| crystal | symmetry | system | functional | remark | result |
|---|---|---|---|---|---|
| N-terminated diamond(110)–W5Si3 interface | - | - | ML-r2SCAN | - | interfacial energy per unit area (γ_int) 5.07 J m-2 |
| triclinic Zr3V3Pd12Rh9S | P1 | - | ML-r2SCAN | - | predicted band gap Eg 0.00 eV |
| Sc2Al2In3N7 | I41/amd | N migration by the interstitial mechanism, charge: 2, path: the easiest | ML-HSE06 on a learned potential's paths | - | activation energy for migration 1.52 eV |
| glassy SiMgAlTaOx (Si:Mg:Al:Ta = 37:27:18:18) | - | - | ML-r2SCAN | a learned potential made the glass | predicted bandgap with tail states 4.06 eV |
| orthorhombic ZrSn4GeRhAu3 | Cmmm | - | ML-r2SCAN | - | predicted band gap Eg 0.00 eV |
| diamond(111)–NbPd3 interface | - | - | ML-r2SCAN | - | interfacial energy per unit area (γ_int) 3.76 J m-2 |
| LaScO3/LaAl0.25Y0.75O3 on LaIn0.5Lu0.5O3(001) | - | - | an ML model of a dielectric-dependent hybrid+SOC | this method failed a lab check | hole barrier from LaScO3 into LaAl0.25Y0.75O3 -0.02 eV |
| monoclinic In4GaPO2 | Pm | - | ML-r2SCAN | - | predicted band gap Eg 0.00 eV |